Compound & Space group & Method & Surface energy per unit area [J m⁻²] \\
\hline
monoclinic NaVMoO₆ (201) & Cm, #8 & ML-r2SCAN meta-GGA & 0.41 \\